A fitted model's guesses for known or invented materials:

Q: What does ML-r²SCAN give for a dilute Zn solute in tetragonal Pt in I4/mmm?
A: The solution energy relative to the elemental solute is -1.56 eV.

Task: estimate the ML-r²SCAN result for a dilute S solute in Mn in I-43m.
Answer: solution energy relative to the elemental solute -0.59 eV

Task: estimate the ML-r2SCAN+rVV10 result for a dilute Sn solute in rhombohedral Ga in R3̄m.
Answer: solution energy relative to the elemental solute 0.66 eV

Q: What does ML-r²SCAN give for a dilute Hf solute in tetragonal Sn in I4₁/amd?
A: The solution energy relative to the elemental solute is 0.70 eV.

Q: What does ML-r²SCAN give for a dilute Fe solute in bcc Mo?
A: The solution energy relative to the elemental solute is 0.61 eV.

Task: estimate the ML-r²SCAN result for a dilute Mo solute in face-centered cubic Ni.
Answer: solution energy relative to the elemental solute 0.09 eV

Task: estimate the ML-r²SCAN result for a dilute Al solute in Hf in P6/mmm.
Answer: solution energy relative to the elemental solute -0.53 eV

Task: estimate the ML-r²SCAN result for a dilute Hf solute in Cu in P6/mmm.
Answer: solution energy relative to the elemental solute 0.53 eV

Task: estimate the ML-r²SCAN result for a dilute Cu solute in Zr in P6/mmm.
Answer: solution energy relative to the elemental solute 0.56 eV

Task: estimate the ML-r²SCAN result for a dilute C solute in beta-Co.
Answer: solution energy relative to the elemental solute 2.12 eV

Q: What does ML-r²SCAN give for a dilute Fe solute in W in Pm-3n?
A: The solution energy relative to the elemental solute is 0.68 eV.

Q: What does ML-r²SCAN give for a dilute Hf solute in α-Cr?
A: The solution energy relative to the elemental solute is 1.44 eV.

Q: What does ML-r²SCAN give for a dilute Ti solute in Ir in Fm-3m?
A: The solution energy relative to the elemental solute is -2.86 eV.

Task: estimate the ML-r²SCAN result for a dilute Hf solute in cubic In in Fm3̄m.
Answer: solution energy relative to the elemental solute 0.15 eV

Q: What does ML-r²SCAN give for a dilute Ti solute in fcc Ag?
A: The solution energy relative to the elemental solute is 0.60 eV.